These calculated values have been blurred a little, so none is exact.

Checked the approximate HSE06 hybrid DFT Eb for EF at the VBM (energy cost of separating the pair) for the magnesium-magnesium pair (Mg(Si)–Mg(Si)) in alpha-quartz O2Si (remark: Mg_Si–Mg_Si can rearrange into a lower defect; the host may rearrange around Mg_Si(+1); a lower state of Mg_Si(+1) may be missing) and got 1.5 eV.
Using approximate HSE06 hybrid DFT, we find that the (0/−1) acceptor level below the conduction band for the gallium-germanium pair (Ga(Zr)–Ge(Zr)) in m-O2Zr is 4.09 eV.
[approximate PBE0] The (+1/0) donor level above the valence band for Hf on Si's site next to N on O's site in alpha-quartz SiO2 (P3221) is about 2.42 eV.
Approximate HSE06 hybrid DFT predicts the metastable (+4/+3) transition level above the valence band for the carbon-zinc pair (C(N)–Zn(Ga)) in alpha-GaN to be 0.56 eV.
The approximate HSE06 hybrid DFT value of the interfacial segregation energy relative to bulk GaAs for interfacial Se occupying As or P lattice sites in the In0.5Ga0.5P/GaAs(001) heterostructure (1.56×10¹⁴ per cm²) is about 0.0 eV.
The approximate r2SCAN+rVV10 with HSE06 band edges number for the band offset CBM(WSeTe) − CBM(PtSTe) of a WSeTe/PtSTe van der Waals heterostructure is 0.53 eV.
Using approximate r2SCAN meta-GGA, we find that the interfacial segregation energy relative to bulk Si0.25Ge0.75 for lead replacing germanium or silicon at the interface between the Ge layer and the Si0.25Ge0.75(001) substrate (1.59×10¹⁴ per cm²) (remark: the alloy is an ordered stand-in) is about -0.03 eV.
In the approximate r2SCAN+rVV10 description of monolayer WSi2N4 on Sc(0001), the Wad (unrelaxed) is 0.6 J/m2.
At the approximate HSE06 hybrid DFT level, the migration energy in the (1 0 0) plane for interstitial hydrogen (H(i)) diffusion in monoclinic O2Zr (1+ charge state) is about 0.9 eV.
Method: approximate r2SCAN+rVV10 with HSE06 band edges; property: band offset CBM(PtSeTe) − CBM(Mo0.25W0.75Se2); structure: a PtSeTe/Mo0.25W0.75Se2 van der Waals heterostructure; value: -0.36 eV.
If you need the interfacial segregation energy relative to bulk Si0.5Ge0.5 for sulfur occupying Ge or Si lattice sites at the interface of Si0.5Ge0.5 on (111)-oriented silicon (1.95×10¹⁴ per cm²) (remark: the alloy is an ordered stand-in), approximate r2SCAN meta-GGA gives about -0.22 eV.
In approximate HSE06 hybrid DFT, the metastable (+3/+2) triple donor level below the conduction band associated with the vacancy-hydrogen pair (Va(O)–H(i)) in cassiterite (O2Sn) is about 1.11 eV.
This section concerns Sr on Hf's site next to a vacancy of O in monoclinic HfO2 (P21/c), whose lowest energy found at a separation of 4.87 Å relative to the nearest-neighbor pair (charge state 0) in approximate r2SCAN meta-GGA is about 1.45 eV.
For the change in n-type Schottky barrier height of the arsenic impurity occupying silicon site 1 in plane 4, surrounded by 4 Si, at an amorphous Ti0.50Si0.50 contact on silicon (sample 1), approximate r2SCAN (VASP, relaxed) yields -0.4 eV.
Method: approximate r2SCAN+rVV10 with HSE06 band edges; property: band offset CBM(HfSe3) − CBM(ZrS2); structure: a HfSe3/ZrS2 van der Waals heterostructure; value: about 0.08 eV.
Here the (+5/+3) transition level above the valence band for the nitrogen-tin pair (N(O)–Sn(In)) in bixbyite In2O3 (remark: N_O–Sn_In(+5) has rearranged away from the named sites; the host may rearrange around N_O–Sn_In(+5); N_O–Sn_In(+5) may not be converged; the host may rearrange around N_O–Sn_In(+3)) is given by approximate r2SCAN meta-GGA as -0.6 eV.
The predicted band offset VBM(In0.375Al0.625N) − VBM(Al0.875Ga0.125N) for the In0.375Al0.625N/Al0.875Ga0.125N interface on a (0001) GaN substrate (remark: this method failed a lab check: barrier for holes), using approximate HSE06+SOC, is about 0.36 eV.
The interfacial segregation energy relative to bulk In0.5Al0.5P for Sb_P at the In0.5Al0.5P/In0.5Ga0.5P(001) interface (1.55×10¹⁴ per cm²), according to approximate r2SCAN meta-GGA, is -0.2 eV.
